Estimates for ideal, clean interfaces

[surrogate r²SCAN+rVV10] cubic NbIr3(110) on cubic SrTiO3(110) (remark: this method failed a lab check: work of separation): interface separation energy = 2.39 J m⁻²
[surrogate r²SCAN+rVV10] cubic CoSi2(111) on hexagonal Ho(0001): interface separation energy = 4.15 J m⁻²
[surrogate r²SCAN+rVV10] trigonal Ti3O(0001) on hexagonal Pt2B(10-10): interface separation energy = 5.58 J m⁻²
[surrogate r²SCAN+rVV10] cubic Co2MnGe(110) on cubic BaSnO3(100) (remark: this method failed a lab check: work of separation): interface separation energy = 2.2 J m⁻²
[surrogate r²SCAN+rVV10] Fm-3m LiI(110) on Pm-3m CsPbBr3(110): interface separation energy = 0.3 J m⁻²
[surrogate r²SCAN+rVV10] P63/mmc Ti2AlN(10-10) on I41/a CaMoO4(101) (remark: this method failed a lab check: work of separation): interface separation energy = 1.01 J m⁻²
[surrogate r²SCAN+rVV10] cubic YNi2(100) on cubic VH2(111): interface separation energy = 2.8 J m⁻²
[surrogate r²SCAN+rVV10] Ce(111)/ScPO4(100) stack (remark: this method failed a lab check: a work of adhesion's change between two substrates): work of interfacial separation per unit area = 1.23 J m⁻²
[surrogate r²SCAN+rVV10] tetragonal FePt(001) on orthorhombic CoGe2(111): interface separation energy = 4 J m⁻²
[surrogate r²SCAN+rVV10] tetragonal NbRu(101) on cubic LuN(100) (remark: this method failed a lab check: work of separation): interface separation energy = 2.31 J m⁻²
[surrogate r²SCAN+rVV10] hexagonal Zr5Ge3(10-10) on cubic Al(111): interface separation energy = 3.17 J m⁻²
[surrogate r²SCAN+rVV10] tetragonal CoSn2(110) on tetragonal MgF2(101) (remark: this method failed a lab check: work of separation): interface separation energy = 0.42 J m⁻²
[surrogate r²SCAN+rVV10] cubic ScPt(110) on tetragonal ZnF2(101) (remark: this method failed a lab check: work of separation): interface separation energy = 1.84 J m⁻²
[surrogate r²SCAN+rVV10] Y(0001)/brookite-type TiO2(001) stack (remark: this method failed a lab check: a work of adhesion's change between two substrates): work of interfacial separation per unit area = 2.81 J m⁻²
[surrogate r²SCAN+rVV10] rhombohedral MgAl2Se4(0001) on cubic GaAs(100): interface separation energy = 0.22 J m⁻²
[surrogate r²SCAN+rVV10] trigonal Nd2O2Se(0001) on cubic CaO(100): interface separation energy = 0.82 J m⁻²